P63/mmc Ti3Al(10-10) on I41/a CaWO4(112) by ML-r2SCAN+rVV10 -> interface dipole Δ -0.06 eV
Ni(111) on a rock salt-structured KBr(110) substrate by ML-r2SCAN+rVV10 (remark: this method failed a lab check) -> equilibrium wetting angle θeq 140 degrees
AmCl6Na3 (R3, No. 146) by ML-r2SCAN shifted to the HSE06 gap+SOC -> estimated onset energy in excess of the band gap Eg 0.065 eV
Ca3Ta2ZnSi2O13 (P1) by ML-DFT (r2SCAN) -> RI 1.90